Machine-learning estimates, not calculations

h-BN (P63/mmc), Si on B's site next to Zr on B's site; ML-estimated DFT-HSE06; pair binding energy (positive = bound) for (Si_B-Zr_B) (q = -1) formed from Si_B (q = -1) + Zr_B (q = 0) 1.48 eV
hexagonal gallium nitride, O interstitial next to substitutional Zn on the Ga site (O_i–Zn_Ga); estimated DFT-HSE06; pair binding energy (positive = bound) for Fermi energy at the conduction band edge -0.94 eV
cuprite copper(I) oxide, H interstitial next to substitutional Fe on the Cu site (H_i–Fe_Cu); ML-DFT-HSE06; pair binding energy (positive = bound) for Fermi energy at the valence band edge -0.41 eV
m-hafnia, substitutional W on the Hf site next to substitutional B on the Hf site (WHf–BHf); surrogate DFT-HSE06; pair binding energy (positive = bound) for (B_Hf-W_Hf) (q = +2) formed from B_Hf (q = 0) + W_Hf (q = +2) 0.63 eV
bixbyite In2O3 (Ia-3), Mo on In's site next to interstitial vanadium (V, which isn't a vacancy); estimated DFT-HSE06; pair binding energy (positive = bound) for neutral defects 0.49 eV
cubic boron arsenide, Cr interstitial next to a B vacancy defect (Cr_i–v_B); ML-estimated DFT-HSE06; pair binding energy (positive = bound) for (v_B-Cr_i) (q = -1) formed from v_B (q = -2) + Cr_i (q = +1) 2.88 eV
zinc-blende InP (F-43m), Mo on In's site next to S on P's site; surrogate DFT-HSE06; pair binding energy (positive = bound) for (Mo_In-S_P) (q = +1) formed from Mo_In (q = 0) + S_P (q = +1) 0.36 eV
zinc blende cadmium telluride (F-43m, no. 216), Fe interstitial next to substitutional Cl on the Te site (Fe_i–Cl_Te); estimated DFT-HSE06; pair binding energy (positive = bound) for Fermi energy at the valence band edge -0.43 eV
rhombohedral LAO, substitutional Ti on the Al site next to substitutional Mo on the Al site (TiAl–MoAl); estimated DFT-HSE06; pair binding energy (positive = bound) for Fermi energy at mid-gap -0.2 eV
4H-silicon carbide (P6_3mc, no. 186), substitutional Mg on the Si site next to substitutional K on the C site (MgSi–KC); surrogate DFT-HSE06; pair binding energy (positive = bound) for (K_C-Mg_Si) (q = +3) formed from K_C (q = +3) + Mg_Si (q = 0) 3.25 eV
monoclinic zirconium dioxide (P2_1/c, no. 14), substitutional Zn on the Zr site next to substitutional Ta on the Zr site (ZnZr–TaZr); estimated DFT-HSE06; pair binding energy (positive = bound) for Fermi energy at mid-gap 0.58 eV
alpha-quartz silica, N interstitial next to a H interstitial (N_i–H_i); estimated DFT-HSE06; pair binding energy (positive = bound) for (H_i-N_i) (q = 0) formed from H_i (q = +1) + N_i (q = -1) 3.59 eV
2H-molybdenum disulphide, Ni interstitial next to a Ni interstitial (Ni_i–Ni_i); estimated DFT-HSE06; pair binding energy (positive = bound) for (Ni_i-Ni_i) (q = +1) formed from Ni_i (q = 0) + Ni_i (q = +1) 0.06 eV
sapphire (aluminum oxide), H interstitial next to substitutional Y on the Al site (H_i–Y_Al); ML-estimated DFT-HSE06; pair binding energy (positive = bound) for neutral defects 0.13 eV
tetragonal hafnium silicate (HfSiO4) (I4_1/amd, no. 141), substitutional N on the O site next to substitutional Be on the Si site (NO–BeSi); ML-DFT-HSE06; pair binding energy (positive = bound) for (Be_Si-N_O) (q = -3) formed from Be_Si (q = -2) + N_O (q = -1) -1.54 eV
2H-tungsten disulfide (P6_3/mmc, no. 194), Li interstitial next to substitutional Mo on the W site (Li_i–Mo_W); ML-predicted DFT-HSE06; pair binding energy (positive = bound) for (Mo_W-Li_i) (q = +1) formed from Mo_W (q = 0) + Li_i (q = +1) -0.12 eV